README: all listed values are machine-learned estimates of what the stated method would give and should not be cited as calculations or measurements. Some random noise has been added.

ML-r2SCAN segregation energy (negative when the best interface site is more stable than a site inside the semiconductor) for a substitutional In atom at the plane of contact between Nb3Ge (A15) and Si(001) (remark: an idealized interface): -1.7 eV.
For reference, the ML-HSE06 neutral-pair binding energy for an extra Na atom between lattice sites with a vacancy on the O sublattice as its nearest neighbour in α-quartz SiO2 is 2.46 eV.
What does ML-r2SCAN+rVV10 give for the work of separation after relaxation of a layer of TiN(001) on a substrate of PtSi(011) (MnP structure) with B at 1/2 monolayer coverage sandwiched between them (remark: this method has passed no lab check, and failed one on pairs that react)? about 2.1 J/m².
System: an extra Ta atom between lattice sites immediately neighbouring the Na-on-Ge substitution in SiGe, ordered as zinc blende (the real alloy is random); functional: ML-HSE06; defect-pair binding energy (all species neutral, positive for attraction): 2.99 eV.
The work of separation (relaxed, with the impurity staying on whichever surface gives the lower energy) that ML-r2SCAN assigns to an interface holding P at a coverage of 1/4 ML between Ag(111) and B-type pentoxide-type Nb2O5(111) (remark: not checked against measurements) is about 0.45 J/m².
In ML-r2SCAN+rVV10, the work of separation after relaxation associated with Ir(111) deposited over Cl at a dose of 1.3e15 cm^-2 on fluorite-type CeO2(111) (remark: this method failed a lab check: a work of adhesion's change between two substrates) is 0.4 J/m2.
As for a single Al atom replacing Si at the boundary between Si(110) and a film of ScGe (CrB type) (remark: an idealized interface), the segregation energy (dopant energy at the best interface site minus that inside the semiconductor) with ML-r2SCAN comes out at -1.31 eV.
Next is one Sc atom in an interstitial position adjacent to the La_In substitutional defect in bixbyite In2O3, where ML-HSE06 puts the binding energy (cost of moving the two defects far apart, all species neutral) at about 0.7 eV.
According to ML-HSE06, the defect-defect binding energy for β-Ga2O3 with one Au atom in an interstitial position sitting right next to C on the O sublattice (remark: all defects neutral) equals 0.36 eV.
Our ML-r2SCAN+rVV10 estimate of the relaxed film-substrate work of separation for the Sn(100)/fluorite-type CeO2(111) interface after the addition of F at a coverage of 1/2 ML (remark: this method failed a lab check: a work of adhesion's change between two substrates) is 1.05 J/m².
ML-r2SCAN puts the segregation energy for interstitial Al at the junction of Er5Si3 (Mn5Si3 type) and Si(001) (remark: an idealized interface) at -2.8 eV.
